ML-r2SCAN+U+rVV10 gives magnesium aluminum vanadium chloride (MgAlVCl$_{6}$) (P4mm, no. 99) a hole mass of 10.3 m_e.

ML-r2SCAN+U gives barium iron oxide (BaFe$_{4}$O$_{6}$) (Cmcm, no. 63) a hole mass of 12.8 m_e.

ML-r2SCAN+U predicts that CsVBAs$_{2}$S$_{8}$(SH) (P2$_{1}$/c, no. 14) has a hole mass of 5.3 m_e.

ML-r2SCAN+rVV10 gives La$_{5}$H$_{5}$FO$_{4}$S (P2$_{1}$2$_{1}$2$_{1}$, no. 19) a hole mass of 5.0 m_e.

ML-r2SCAN gives disodium dimolybdate (Cmc2$_{1}$, no. 36) a hole mass of 4.0 m_e.

ML-r2SCAN+rVV10 gives LiHfPS$_{5}$ (P$\bar{1}$, no. 2) a hole mass of 2.19 m_e.

ML-r2SCAN gives zinc vanadium oxide (Zn$_{4}$V$_{2}$O$_{9}$) (P$\bar{3}$c1, no. 165) a hole mass of 1.84 m_e.

ML-r2SCAN+rVV10 predicts that HfZrSnO6 (P21/c) has a hole mass of 3.04 m_e.

ML-r2SCAN+rVV10 predicts that K$_{9}$ZrBi$_{3}$BCl$_{25}$ (Pc, no. 7) has a hole mass of 7.4 m_e.

ML-r2SCAN+rVV10 gives Te$_{13}$H$_{15}$NO$_{5}$Se (P$\bar{1}$, no. 2) a hole mass of 1.18 m_e.

ML-HSE06 with spin-orbit coupling where it matters, averaged at 300 K, over all directions gives actinium scandium bismuth oxide (AcSc$_{4}$Bi$_{3}$O$_{12}$) (R$\bar{3}$, no. 148) (carriers: holes) an avg. m$_{h}$* at the HSE06 level of 3.13 m_e.

ML-r2SCAN predicts that cadmium magnesium oxide (CdMg$_{31}$O$_{32}$) (Pm$\bar{3}$m, no. 221) has a hole mass of 2.85 m_e.

ML-r2SCAN+rVV10 gives Na3YCl6 (P21/c) a hole mass of 5.1 m_e.

ML-r2SCAN+rVV10 predicts that Ag$_{3}$SbCl$_{8}$ (C222, no. 21) has a hole mass of 1.53 m_e.

ML-r2SCAN+rVV10 gives C$_{8}$H$_{20}$V$_{4}$N$_{2}$O$_{18}$Ni$_{4}$ (P$\bar{1}$, no. 2) a hole mass of 12.3 m_e.

ML-r2SCAN predicts that strontium calcium fluoride (Sr$_{4}$Ca$_{3}$F$_{14}$) (P$\bar{6}$2m, no. 189) has a hole mass of 8.5 m_e.

ML-r2SCAN+rVV10 predicts that NbO$_{2}$I (P31m, no. 157) has a hole mass of 1.02 m_e.

ML-r2SCAN predicts that cesium lithium magnesium hydride (CsLiMgH$_{4}$) (P2$_{1}$, no. 4) has a hole mass of 1.86 m_e.

ML-r2SCAN gives sodium ruthenium oxide (NaRuO$_{3}$) (R$\bar{3}$, no. 148) a hole mass of 5.5 m_e.

ML-r2SCAN predicts that calcium lanthanum neptunium nitride (Ca$_{2}$La$_{3}$NpN$_{6}$) (C2/m, no. 12) has a hole mass of 4.0 m_e.

ML-r2SCAN+rVV10 predicts that WMoTeSe$_{3}$ (Pmn2$_{1}$, no. 31) has a hole mass of 1.00 m_e.

ML-HSE06 + SOC gives BeZnSiP4 (P-1) a hole mass of 0.50 m_e.

ML-r2SCAN+U predicts that calcium lanthanum cobalt oxide (CaLa$_{2}$CoO$_{6}$) (P$\bar{1}$, no. 2) has a hole mass of 4.1 m_e.

ML-r2SCAN predicts that La8TlCu7S16 (Pm-3) has a hole mass of 2.48 m_e.

ML-r2SCAN predicts that KGaSi$_{3}$O$_{8}$ feldspar (P$\bar{1}$, no. 2) has a hole mass of 9.8 m_e.

ML-r2SCAN predicts that C$_{17}$H$_{21}$N (P$\bar{1}$, no. 2) has a hole mass of 8.7 m_e.

ML-r2SCAN gives α-Ba$_{2}$ZrF$_{8}$ a hole mass of 16.4 m_e.

ML-r2SCAN predicts that ZnGe$_{2}$O$_{5}$ (C2/c, no. 15) has a hole mass of 3.02 m_e.

ML-r2SCAN+rVV10 predicts that rubidium cadmium tin telluride (Rb$_{2}$CdSnTe$_{4}$) (I$\bar{4}$2m, no. 121) has a hole mass of 0.83 m_e.

ML-r2SCAN predicts that cesium potassium indium fluoride (CsK$_{2}$In$_{3}$F$_{12}$) (R$\bar{3}$m, no. 166) has a hole mass of 18.1 m_e.

ML-r2SCAN+rVV10 gives Si$_{12}$H$_{13}$F$_{3}$N$_{2}$O$_{5}$ (P1, no. 1) a hole mass of 2.86 m_e.

ML-r2SCAN predicts that magnesium hafnium tungsten oxide (Mg$_{4}$HfW$_{2}$O$_{12}$) (R$\bar{3}$, no. 148) has a hole mass of 3.16 m_e.